Estimated by a model fitted to DFT

Within ML-HSE06 hybrid DFT, an O_Ga-Zn_Ga pair in β-Ga2O3 (remark: shallow levels aren't counted) is found to have a trap level E_t − E_v (−1/0) of 2.88 eV.
H_i diffusion in LaAlO3 (R-3c) (rhombohedral, charge state +1) was studied in ML-predicted r2SCAN meta-GGA, where its migration barrier equals 0.5 eV.
Within ML-HSE06 hybrid DFT, a C_i-Mg_i pair in MgO (Fm-3m) is found to have an E_bind for C_i^+2 + Mg_i^+2 -> (C_i–Mg_i)^+4 (positive = bound) of -1.19 eV.
A Mg_W-Be_i pair in 2H-WS2 (P63/mmc) was studied in ML-predicted HSE06 hybrid DFT (remark: shallow levels aren't counted), where its trap level E_t − E_v (−2/−1) equals 1.46 eV.